Estimates for ideal, clean interfaces

orthorhombic Y4C5 (010)/cubic ScAl3 (110)
functional: ML-predicted r2SCAN+rVV10
work of separation: 2.39 J/m²

hexagonal Ti2GaN (10-11)/tetragonal FePt (101)
functional: ML-predicted r2SCAN+rVV10
work of separation: 3.3 J/m²

cubic Pt (100)/hexagonal Ti (0001)
functional: ML-predicted r2SCAN+rVV10
work of separation: 6.73 J/m²

hexagonal NiAs (10-11)/cubic Rh (111)
functional: ML-predicted r2SCAN+rVV10
work of separation: 3.52 J/m²

tetragonal Pt2Si (101)/rhombohedral Ti5Al2C3 (0001)
functional: ML-predicted r2SCAN+rVV10
work of separation: 4.39 J/m²

tetragonal Ta4N5 (001)/cubic NbN (100)
functional: ML-predicted r2SCAN+rVV10
work of separation: 2.83 J/m²

Pm-3m YZn(110) on Ibam V6Si5(110)
functional: ML-predicted r2SCAN+rVV10
work of separation: 3.02 J/m²

orthorhombic SrRuO3 (100)/hexagonal HfB2 (10-11)
functional: ML-predicted r2SCAN+rVV10
work of separation: 2.77 J/m²

Be (0001)/Ta2Si (101)
functional: ML-predicted r2SCAN+rVV10
remark: this method has passed no lab check, and failed one on pairs that react
work of separation: 3.59 J/m²

cubic YSb (100)/cubic ThSe (100)
functional: ML-predicted r2SCAN+rVV10
work of separation: 1.01 J/m²

cubic CuAu3 (100)/orthorhombic LaInO3 (100)
functional: ML-predicted r2SCAN+rVV10
remark: this method failed a lab check: work of separation
work of separation: 1.35 J/m²

monoclinic MoO2 (100)/cubic Ni (111)
functional: ML-predicted r2SCAN+rVV10
work of separation: 2 J/m²

P63/mmc Ti3Al(0001) on R-3c Fe2O3(0001)
functional: ML-predicted r2SCAN+rVV10
remark: this method failed a lab check: work of separation
work of separation: 3.23 J/m²

tetragonal NbAs (001)/cubic ScPt3 (100)
functional: ML-predicted r2SCAN+rVV10
work of separation: 4.42 J/m²

cubic NbC (100)/tetragonal RbN3 (001)
functional: ML-predicted r2SCAN+rVV10
remark: this method failed a lab check: work of separation
work of separation: 0.61 J/m²

Sr (001)/HfC (001)
functional: ML-predicted r2SCAN+rVV10
remark: this method has passed no lab check, and failed one on pairs that react
work of separation: 1.24 J/m²

P63/mmc Be(10-10) on P4/mcc NbTe4(100)
functional: ML-predicted r2SCAN+rVV10
work of separation: 1 J/m²

orthorhombic Ni2Si (001)/rhombohedral LiRhO2 (10-14)
functional: ML-predicted r2SCAN+rVV10
remark: this method failed a lab check: work of separation
work of separation: 2.35 J/m²

hexagonal Cr2AlC (0001)/tetragonal CrO2 (110)
functional: ML-predicted r2SCAN+rVV10
work of separation: 3.01 J/m²

orthorhombic NaAlF4 (010)/cubic AlSb (110)
functional: ML-predicted r2SCAN+rVV10
work of separation: 0.18 J/m²

cubic NbRh3 (110)/orthorhombic NiGe (101)
functional: ML-predicted r2SCAN+rVV10
work of separation: 4.11 J/m²

orthorhombic AuSn4 (001)/orthorhombic Ta5B6 (010)
functional: ML-predicted r2SCAN+rVV10
work of separation: 2.01 J/m²

orthorhombic Mg2SiO4 (100)/trigonal SrMg2Sb2 (10-11)
functional: ML-predicted r2SCAN+rVV10
work of separation: 0.89 J/m²

P4/mmm Ba2Nb5O9(001) on Pm-3m NbO(100)
functional: ML-predicted r2SCAN+rVV10
work of separation: 4.04 J/m²

hexagonal La (0001)/tetragonal ZnGeP2 (110)
functional: ML-predicted r2SCAN+rVV10
remark: this method failed a lab check: work of separation
work of separation: 2.45 J/m²

orthorhombic Hf3AlN (001)/hexagonal Nb3S4 (10-10)
functional: ML-predicted r2SCAN+rVV10
work of separation: 2.14 J/m²

trigonal MgI2 (0001)/tetragonal CoF2 (101)
functional: ML-predicted r2SCAN+rVV10
work of separation: 0.27 J/m²

cubic CaF2 (110)/orthorhombic Ca3GeO (121)
functional: ML-predicted r2SCAN+rVV10
work of separation: 1.37 J/m²

Sb(0001) on Pt-ended PtCoO2(0001) (delafossite structure)
functional: ML-predicted r2SCAN+rVV10
remark: this method has passed no lab check, and failed one on pairs that react
work of separation: 2.87 J/m²

I41/amd WB(001) on R-3m KNdS2(10-11)
functional: ML-predicted r2SCAN+rVV10
remark: this method failed a lab check: work of separation
work of separation: 0.56 J/m²

Fd-3m PrPt2(111) on Fm-3m Li3Sb(100)
functional: ML-predicted r2SCAN+rVV10
remark: this method failed a lab check: work of separation
work of separation: 1.92 J/m²

P-3m1 Zr5Te6(10-10) on P63/mmc CaIn2P2(0001)
functional: ML-predicted r2SCAN+rVV10
remark: this method failed a lab check: work of separation
work of separation: 1.35 J/m²